Estimates for ideal, clean interfaces

formula; theory; remark; work of separation [J/m²]
Ti5Si4(101) on NbAs2(20-1); ML-estimated r2SCAN+rVV10; -; 2.8
C2/c Ta2O5(110) on R-3c GaF3(01-12); ML-estimated r2SCAN+rVV10; -; 0.7
TaB2(0001) on Ir2Si(010); ML-estimated r2SCAN+rVV10; -; 5.9
Li(110) on Rh(110); ML-estimated r2SCAN+rVV10; -; 3.3
Nb2Se3(10-1) on SiO2(100) (P4_12_12); ML-estimated r2SCAN+rVV10; this method failed a lab check: work of separation; 1.1
NiSb(10-11) on ZrS2(0001); ML-estimated r2SCAN+rVV10; this method failed a lab check: work of separation; 1
P63/mmc Os(0001) on Pm-3m RuAl(100); ML-estimated r2SCAN+rVV10; -; 5.5
Sr2Ru3O10(100) on Ni5Ge3(110); ML-estimated r2SCAN+rVV10; -; 1.9